In place of calculations or measurements, all entries below give a machine-learned model's estimate of what the named method would yield. Some random noise has been added.

Estimated relaxed adhesion energy (work per area to split the interface, minimized over which surface keeps the impurity) for an overlayer of Au(001) on bixbyite-structured In2O3(110) with 8.3e14 B atoms per square centimetre at the buried interface (remark: not checked against measurements) (ML-predicted r²SCAN): about 0.8 J/m^2.
Applied to Bi on Sb's site next to Te on Sb's site in zinc-blende GaSb (F-43m), ML-predicted HSE06 gives the binding energy (isolated defects minus complex) for neutral pair from neutral constituents as about 0.5 eV.
Applied to the defect in diamond-cubic Ge (Fd-3m) made by adding an extra Cu atom between lattice sites to a vacant site bordered by two Bi in substitutional positions (remark: all defects neutral), ML-predicted HSE06 gives the interstitial trapping energy as 2.50 eV.
According to ML-predicted HSE06, the binding energy Eb (isolated defects minus complex) for neutral defects for Cr on B's site next to interstitial Pt in BN (F-43m) equals about 1.8 eV.
Modelling one Al atom in an interstitial position at the Si(001) face beneath a layer of ScNiGa2 (remark: an idealized interface) with ML-predicted r²SCAN, one finds that the best-site segregation energy is -2.2 eV.
Using ML-predicted HSE06, we find that the interstitial detachment energy (cost of moving the added interstitial far from the cluster, all species neutral) for interstitial Cu held at a vacancy with one Zn on neighbouring lattice sites in diamond cubic Si (Fd-3m) is 3.0 eV.
Applied to the Fe interstitial in the interfacial region of Mo3Si (A15)/Si(111) (remark: an idealized interface), ML-predicted r²SCAN gives the segregation energy per dopant atom as -1.69 eV.
The ML-predicted r²SCAN relaxed separation work for the Fe(110)/Co-terminated CoSi(111) interface after the addition of 6.0e14 atoms/cm² of N (remark: not checked against measurements) is 2.70 J/m^2.
What does ML-predicted r²SCAN+rVV10 give for the work of separation (relaxed, with the impurity staying on whichever surface gives the lower energy) of an interface holding F at 11.2 atoms per nm² between Au(001) and polar orthorhombic hafnia-structured ZrO2(210) (remark: this method failed a lab check: a work of adhesion's change between two substrates)? 1.9 J/m^2.
In the case of a lithium–scandium defect pair (Li(Al)–Sc(Al)) in AlAs, the association energy for neutral defects (positive if bound) from ML-predicted HSE06 is 0.24 eV.
Property: E_bind for neutral pair from neutral constituents (> 0 is attractive); system: the Na-Na pair (Naᵢ–Naᵢ) in 2H-AlN; ML-predicted HSE06 value: about 2.3 eV.
At the ML-predicted r²SCAN level, the interfacial segregation energy (energy at the preferred interface site, taking the semiconductor interior as zero) for Hf at an interstitial site at the interface between La3Se4 and Ge(001) (remark: an idealized interface) is about -1.9 eV.
Within ML-predicted HSE06, the association energy (neutral pair from neutral constituents, isolated defects minus complex) for the (Cl(Ge)–Hᵢ) defect complex in α-Ge comes to 1.9 eV.
At the ML-predicted HSE06 level, the overall binding energy for the vacancy-centred BeTe2V cluster in diamond cubic Si (Fd-3m) (remark: all defects neutral) is 7.7 eV.
Density functional theory with ML-predicted HSE06 puts the complex binding energy (neutral pair from neutral constituents, positive if bound) for the Fe_i–C_Si center in zircon-type ZrSiO4 at about 1.7 eV.
Note on the complex formed when interstitial Cu joins a vacancy with three Te on neighbouring lattice sites in Si: sequential binding energy (energy with which the preformed neutral cluster holds one further neutral interstitial) with ML-predicted HSE06 is about 1.69 eV.
